Surrogate-model predictions

monoclinic HfO2 (P21/c), Na on Hf's site next to Si on Hf's site; ML-HSE06; pair binding energy for (Na(Hf)–Si(Hf))^{3-} formed from Na(Hf)^{3-} + Si(Hf)^{0} (positive if bound): 1.05 eV
zinc-blende Si0.5Ge0.5, defect pair of B replacing Ge and Na replacing Ge, an ordered alloy; ML-estimated HSE06; pair binding energy for neutral defects (positive if bound): 0.78 eV
4H-SiC (P6_3mc), defect pair of B replacing C and interstitial Na; ML-estimated HSE06; pair binding energy for (B(C)–Na(i))^{0} formed from B(C)^{-} + Na(i)^{+} (positive if bound): 0.85 eV
wurtzite AlN, defect pair of Sn replacing Al and interstitial O; ML-predicted HSE06; pair binding energy for Fermi level at the valence band maximum (positive if bound): -0.47 eV
MgO (Fm-3m), defect pair of La replacing Mg and Re replacing Mg; surrogate HSE06; pair binding energy for (La(Mg)–Re(Mg))^{2+} formed from La(Mg)^{+} + Re(Mg)^{+} (positive if bound): -0.25 eV
rutile GeO2 (P4_2/mnm), defect pair of S replacing O and Zn replacing Ge; surrogate HSE06; pair binding energy for (S(O)–Zn(Ge))^{2-} formed from S(O)^{0} + Zn(Ge)^{2-} (positive if bound): 0.41 eV
rhombohedral LaAlO3, defect pair of Li replacing La and interstitial C; ML-HSE06; pair binding energy for Fermi level at the valence band maximum (positive if bound): 2.11 eV
anatase TiO2 (I4_1/amd), defect pair of As replacing O and Sc replacing Ti; ML-predicted HSE06; pair binding energy for (As(O)–Sc(Ti))^{2+} formed from As(O)^{3+} + Sc(Ti)^{-} (positive if bound): 0.58 eV
rutile SnO2 (P42/mnm), La on Sn's site next to Na on Sn's site; ML-estimated HSE06; pair binding energy for Fermi level at the valence band maximum (positive if bound): 1.38 eV
β-Si3N4, defect pair of Y replacing Si and interstitial Na; surrogate HSE06; pair binding energy for Fermi level at the valence band maximum (positive if bound): 0.35 eV
β-Ga2O3, defect pair of Al replacing Ga and Fe replacing Ga; ML-HSE06; pair binding energy for (Al(Ga)–Fe(Ga))^{0} formed from Al(Ga)^{0} + Fe(Ga)^{0} (positive if bound): 0 eV
monoclinic ZrO2 (P21/c), K on Zr's site next to interstitial O; ML-HSE06; pair binding energy for (K(Zr)–O(i))^{0} formed from K(Zr)^{0} + O(i)^{0} (positive if bound): 1.63 eV
2H-MoS2, defect pair of Ta replacing Mo and interstitial Cu; ML-estimated HSE06; pair binding energy for neutral defects (positive if bound): 1.7 eV
quartz (SiO2) (P3_221), defect pair of Te replacing O and interstitial Li; ML-HSE06; pair binding energy for neutral defects (positive if bound): 1.53 eV
zinc-blende InP (F-43m), defect pair of Al replacing In and Hf replacing In; estimated HSE06; pair binding energy for neutral defects (positive if bound): -0.03 eV
diamond-cubic Ge, defect pair of interstitial Cl and interstitial Li; estimated HSE06; pair binding energy for Fermi level at the valence band maximum (positive if bound): 0.03 eV
wurtzite ZnO (P63mc), Fe on Zn's site next to interstitial Cr; ML-HSE06; pair binding energy for Fermi level at the valence band maximum (positive if bound): -1.34 eV
cubic Sc2O3 (Ia-3), defect pair of Al replacing Sc and La replacing Sc; ML-estimated HSE06; pair binding energy for neutral defects (positive if bound): 0.39 eV
diamond cubic Si (Fd-3m), H on Si's site next to interstitial C; ML-predicted HSE06; pair binding energy for (H(Si)–C(i))^{0} formed from H(Si)^{-} + C(i)^{+} (positive if bound): 2.81 eV
2H-WS2 (P63/mmc), B on W's site next to Zn on W's site; ML-HSE06; pair binding energy for neutral defects (positive if bound): 0.8 eV
zinc-blende ZnSe (F-43m), defect pair of interstitial Mn and interstitial Mn; surrogate HSE06; pair binding energy for (Mn(i)–Mn(i))^{3+} formed from Mn(i)^{+} + Mn(i)^{2+} (positive if bound): -0.17 eV
bromellite (BeO), defect pair of As replacing Be and K replacing Be; ML-estimated HSE06; pair binding energy for (As(Be)–K(Be))^{0} formed from As(Be)^{+} + K(Be)^{-} (positive if bound): 0.94 eV
wurtzite GaN (P63mc), vacancy of Ga next to interstitial Cu; surrogate HSE06; pair binding energy for (Va(Ga)–Cu(i))^{-} formed from Va(Ga)^{2-} + Cu(i)^{+} (positive if bound): 3.94 eV
InGaZnO4 (P2/m), defect pair of Ca replacing Zn and Cd replacing Zn, an ordered alloy; surrogate HSE06; pair binding energy for Fermi level in the middle of the gap (positive if bound): 0.03 eV
ordered Hf0.5Zr0.5O2 (Pc), defect pair of Re replacing Zr and Sr replacing Zr, an ordered alloy; ML-estimated HSE06; pair binding energy for (Re(Zr)–Sr(Zr))^{-} formed from Re(Zr)^{+} + Sr(Zr)^{2-} (positive if bound): 0.47 eV
zinc-blende CdTe (F-43m), defect pair of P replacing Cd and Zr replacing Cd; estimated HSE06; pair binding energy for neutral defects (positive if bound): 0.96 eV
alpha-Al2O3, defect pair of interstitial Cu and interstitial Na; ML-predicted HSE06; pair binding energy for neutral defects (positive if bound): 2.53 eV
hexagonal La2O3 (P-3m1), defect pair of Sb replacing La and interstitial H; ML-predicted HSE06; pair binding energy for (Sb(La)–H(i))^{3+} formed from Sb(La)^{2+} + H(i)^{+} (positive if bound): 0.28 eV
hexagonal BN, defect pair of Ti replacing B and interstitial Li; estimated HSE06; pair binding energy for (Ti(B)–Li(i))^{-} formed from Ti(B)^{-} + Li(i)^{0} (positive if bound): 1.98 eV
zinc-blende GaAs (F-43m), B on Ga's site next to interstitial F; ML-predicted HSE06; pair binding energy for Fermi level at the valence band maximum (positive if bound): 0.27 eV
zinc-blende ZnS (F-43m), defect pair of F replacing S and interstitial Li; ML-estimated HSE06; pair binding energy for (F(S)–Li(i))^{0} formed from F(S)^{-} + Li(i)^{+} (positive if bound): 1.18 eV
C (Fd-3m), Fe on C's site next to interstitial Cu; estimated HSE06; pair binding energy for (Fe(C)–Cu(i))^{0} formed from Fe(C)^{0} + Cu(i)^{0} (positive if bound): 2.59 eV